Surrogate-model predictions

{"compound": "4H-carborundum", "space_group": "#186", "system": "C-vacancy-assisted migration of C-site Co, 1+ charge state", "method": "ML-predicted hybrid DFT (HSE06)", "migration barrier [eV]": 4.87}
{"compound": "cassiterite (tin(IV) oxide)", "system": "complex of a Ca atom occupying a Sn lattice site and an interstitial Fe atom (Ca_Sn–Fe_i)", "method": "estimated hybrid DFT (HSE06)", "remark": "shallow levels aren't counted", "transition level above valence band (+2/+1) [eV]": 0.31}
{"compound": "monoclinic zirconium(IV) oxide", "space_group": "#14", "system": "complex of an Al atom occupying a Zr lattice site and a W atom occupying a Zr lattice site (Al_Zr–W_Zr)", "method": "estimated hybrid DFT (HSE06)", "binding energy (positive if they attract) (between neutral defects) [eV]": 3}
{"compound": "cubic boron monoarsenide", "system": "complex of a Sr atom occupying a B lattice site and an As interstitial (Sr_B–As_i)", "method": "estimated hybrid DFT (HSE06)", "remark": "shallow levels aren't counted", "transition level above valence band (+1/0) [eV]": 0.43}